# Learned estimates of DFT results for real and hypothetical materials (not first-principles results)

| formula | space group | case | theory | remark | result |
|---|---|---|---|---|---|
| amorphous (Al<sub>2</sub>O<sub>3</sub>)<sub>0.88</sub>(Y<sub>2</sub>O<sub>3</sub>)<sub>0.12</sub> | - | - | ML-r²SCAN+rVV10 | a learned potential made the glass | density 3.46 g/cm³ |
| AlAgBr<sub>3</sub>Cl | #1 | - | ML-HSE06 hybrid DFT | - | estimated band gap 4.56 eV |
| P63/mmc Cr2AlC(0001) on Pnnm OsSb2(010) | - | - | ML-r²SCAN+rVV10 | this method failed a lab check | work of separation 3.12 J/m² |
| crystalline MoGaN<sub>2</sub>/amorphous Al<sub>2</sub>O<sub>3</sub> | - | - | ML-r2SCAN meta-GGA | a learned potential made the glass; this method failed a lab check | effective work function 3.66 eV |
| Ti<sub>35</sub>Zn | #187 | - | ML-DFT-LDA | - | estimated band gap 0.00 eV |
| In<sub>2</sub>Sc<sub>6</sub>Na<sub>7</sub>C<sub>2</sub>N<sub>2</sub> | #225 | - | ML-r2SCAN meta-GGA | - | resistivity at 300 K 30.2 μΩ cm |
| SnSrO<sub>3</sub> | #140 | Ni replacing Sn | ML-r²SCAN with HSE06 band edges | further charges may be stable | transition level above valence band (+1/0) 0.81 eV |
| Fm-3m NaF(100) on P4/nmm BiOF(001) | - | - | ML-r²SCAN+rVV10 with HSE06 band edges | - | valence offset (film less substrate) -1.41 eV |